Neural-network predictions for materials that may not exist (not calculations):

crystal  symmetry  case  method  remark  result
Mn5MgP  P4/mmm  paired Mg-on-Mn and Mn-on-Mg antisites, charge: 0  ML-DFT (r2SCAN)  -  energy to exchange two nearby atoms 0.1 eV
face-centered cubic gold  -  dilute Sr dopant  ML-DFT (r2SCAN)  -  heat of solution from its element -1.4 eV
hexagonal Ti(10-10) on monoclinic ZnSiO3(100)  -  -  ML-r2SCAN+rVV10  this method failed a lab check  work of separation 3.2 J/m²
Cu2Sb/4H-SiC(000-1) Schottky junction  -  -  ML-r2SCAN with HSE06 band edges  this method failed a lab check  electron barrier 1.9 eV
YHf4Se8  P63/mmc  (0001) surface  ML-RPBE  -  adsorption energy of N by RPBE 0.1 eV
amorphous B62Te25N13 at 2.292 g/cm³  -  -  ML-r2SCAN+rVV10  a learned potential made the glass  Young's modulus 119 GPa
double-layer Sr3Cu2O4Br2  -  -  ML-r2SCAN+rVV10  this method failed a lab check  work of separation 0.32 J/m²
CuZn2GaS4  I-42m  -  ML-DFT (r2SCAN)  -  electronic permittivity 6.3
72HfO2–14.3Al2O3–13.7WO3 glass (mol%)  -  -  ML-r2SCAN with HSE06's shift  a learned potential made the glass; this method failed a lab check  predicted Tauc gap 4.3 eV
Cu4In5Al  P4/m  (130) surface  ML-DFT (r2SCAN)  -  surface energy 0.7 J/m²
ErNbO4/SiGe stack  -  -  ML-r2SCAN with hybrid band edges  a learned potential made the glass; this method failed a lab check; 4f levels left out  electron barrier 1.0 eV
Mn4Sc2Si5  P-62m  -  ML-DFT (r2SCAN)  -  plasma frequency 1.7 eV